These calculated values have been blurred a little, so none is exact.

The approximate DFT-r2SCAN value of the Gibbs energy of GB segregation for zinc in hexagonal close-packed cobalt at 400 K is 0.07 eV.
For Au in Rh at 600 K, we find the approximate DFT-r2SCAN Gibbs energy of GB segregation to be -0.43 eV.
Based on approximate DFT-r2SCAN, the Gibbs energy of GB segregation for the Rh(In) alloy at 500 K is estimated at -0.51 eV.
Here the Gibbs energy of GB segregation for the Pd(Cl) alloy at 550 K is given by approximate DFT-r2SCAN as -0.78 eV.
